Estimates for ideal, clean interfaces

Calculations on PdHg(110) (P4/mmm) on TiTc(100) (Pm-3m) with ML-predicted r2SCAN+rVV10 yield a work of separation of 2.8 J/m².

Calculations on Ni(111) (Fm-3m) on MoB(001) (I4<sub>1</sub>/amd) with ML-predicted r2SCAN+rVV10 yield a work of separation of 5.6 J/m².

With ML-predicted r2SCAN+rVV10, we obtain for NbC(100) (Fm-3m) on Te<sub>2</sub>SO<sub>7</sub>(010) (Pmn2<sub>1</sub>) (remark: this method failed a lab check: work of separation) a work of separation of 0.6 J/m².

Calculations on Fddd Ag2SO4(011) on Pm-3m KZnF3(110) with ML-predicted r2SCAN+rVV10 yield a work of separation of 0.7 J/m².

Calculations on MgO(100) (Fm-3m) on Sr<sub>3</sub>P<sub>4</sub>(100) (Fdd2) with ML-predicted r2SCAN+rVV10 yield a work of separation of 0.4 J/m².

Calculations on TaNi<sub>3</sub>(001) (Pmmn) on Sc<sub>2</sub>Se<sub>3</sub>(001) (Fddd) with ML-predicted r2SCAN+rVV10 (remark: this method failed a lab check: work of separation) yield a work of separation of 1.6 J/m².

With ML-predicted r2SCAN+rVV10, we obtain for ZrRu(110) (Pm-3m) on Sb<sub>2</sub>Te<sub>2</sub>Se(0001) (R-3m) (remark: this method failed a lab check: work of separation) a work of separation of 1.8 J/m².

With ML-predicted r2SCAN+rVV10, we obtain for Pb(100) (Fm-3m) on NdOCl(001) (P4/nmm) (remark: this method failed a lab check: work of separation) a work of separation of 0.3 J/m².